Machine-learned estimates follow: all values approximate what the named method would give, and none is a calculation or measurement. Some random noise has been added.

The ML-hybrid DFT (HSE06) prediction for the capture energy (drop in energy on adding one neutral interstitial to the neutral cluster) of the B4V complex in diamond cubic Si (No. 227) after capturing an interstitial Na atom is 3.8 eV.
ML-hybrid DFT (HSE06) pair stabilization energy (energy saved by combining two neutral defects into a neutral complex) for the O-on-S substitution and an added Mo atom on top of the layer on neighbouring sites in ML WS2: 1.4 eV.
As for Li on B's site next to Sc on B's site in cubic BAs (F-43m), the complex binding energy for neutral pair from neutral constituents (energy released on pairing) with ML-hybrid DFT (HSE06) comes out at about 1.6 eV.
Note that the ML-DFT (r2SCAN) minimum segregation energy (interface minus semiconductor interior, at the most favourable site) for a single F interstitial at the interface of Hf5Ge3 on SiGe (110) (remark: an idealized interface) is -1.4 eV.
ML-DFT (r2SCAN) | Cr on Ge (111) with an interstitial W atom at the interface (remark: an idealized interface) | segregation energy (negative when the best interface site is more stable than a site inside the semiconductor) | -3.6 eV
The table lists the ML-hybrid DFT (HSE06) binding energy (positive if they attract) (between neutral defects) for the fluorine–gold complex (F_Si–Au_Si) in Si as 2.05 eV.
For the binding energy (positive if they attract) (between neutral defects) of the (Cu_Ge + Sb_Ge) complex in zincblende SiGe (F-43m, No. 216, modeled as an ordered alloy), ML-hybrid DFT (HSE06) yields 1.0 eV.
Modelling the defect in α-germanium made by adding interstitial Hf to a monovacancy with two P substituted in its first shell (remark: all defects neutral) with ML-hybrid DFT (HSE06), one finds that the interstitial-to-cluster binding energy is 3.5 eV.
